Neural-network predictions for known or invented materials:

According to ML-DFT-r2SCAN, the (11-23) surface of Ti4InSi6Ir8O in R-3m has an oxygen adsorption energy calculated with the r²SCAN functional of -1.41 eV.